{"formula": "TlPbOI", "sg": "C2/m, monoclinic", "case": "V_Tl⁰, Tl-rich conditions", "xc": "ML-DFT-r2SCAN", "defect formation energy [eV]": 2.10}
{"formula": "TiRuP", "sg": "P-62m, hexagonal", "case": "V_P⁰, P-rich conditions", "xc": "ML-DFT-r2SCAN", "defect formation energy [eV]": 2.61}
{"formula": "Zr12Sc8Sn5Sb2N3", "sg": "P2/m, monoclinic", "case": "V_N⁰, N-rich conditions", "xc": "ML-DFT-r2SCAN", "defect formation energy [eV]": 4.26}
{"formula": "Ta4Cd3Co2Ag5", "sg": "I4/mcm, tetragonal", "case": "V_Co⁰, Co-rich conditions", "xc": "ML-DFT-r2SCAN", "defect formation energy [eV]": 1.92}
{"formula": "PrTaO4", "sg": "C2/c, monoclinic", "case": "V_Ta⁰, Ta-rich conditions", "xc": "ML-DFT-r2SCAN", "defect formation energy [eV]": 14.50}
{"formula": "CaZrSnO5", "sg": "P-1, triclinic", "case": "V_O⁰, O-rich conditions", "xc": "ML-DFT-r2SCAN", "defect formation energy [eV]": 3.87}
{"formula": "ScAlSi2", "sg": "P-3m1", "case": "neutral Al vacancy, Al-rich", "xc": "ML-DFT-r2SCAN", "defect formation energy [eV]": 0.84}
{"formula": "Hf2Mn3Fe", "sg": "R-3m, rhombohedral", "case": "V_Mn⁰, Mn-rich conditions", "xc": "ML-DFT-r2SCAN", "defect formation energy [eV]": 2.45}
{"formula": "AlSnPO6", "sg": "R-3m, rhombohedral", "case": "V_Al⁰, Al-rich conditions", "xc": "ML-r²SCAN+U", "defect formation energy [eV]": 13.63}
{"formula": "SrRu(PO4)2", "sg": "C2/m, monoclinic", "case": "V_O⁰, O-rich conditions", "xc": "ML-DFT-r2SCAN", "defect formation energy [eV]": 3.64}
{"formula": "Ti4AlP2", "sg": "Cmcm, orthorhombic", "case": "V_P⁰, P-rich conditions", "xc": "ML-DFT-r2SCAN", "defect formation energy [eV]": 4.22}
{"formula": "TaPt9Zn2", "sg": "P4/mmm, tetragonal", "case": "V_Pt⁰, Pt-rich conditions", "xc": "ML-DFT-r2SCAN", "defect formation energy [eV]": 1.28}
{"formula": "ordered AlCd0.25Hg0.75PSe", "sg": "R3m, rhombohedral", "case": "V_Se⁰, Se-rich conditions", "xc": "ML-DFT-r2SCAN", "defect formation energy [eV]": 1.58}
{"formula": "Mg2CdO3", "sg": "P-3m1, trigonal", "case": "V_O⁰, O-rich conditions", "xc": "ML-DFT-r2SCAN", "defect formation energy [eV]": 4.67}
{"formula": "PuVIn2Rh2", "sg": "P4/m", "case": "neutral Pu vacancy, Pu-rich", "xc": "ML-DFT-r2SCAN", "defect formation energy [eV]": 3.06}
{"formula": "CoCd3", "sg": "I4/mmm, tetragonal", "case": "V_Co⁰, Co-rich conditions", "xc": "ML-DFT-r2SCAN", "defect formation energy [eV]": -0.07}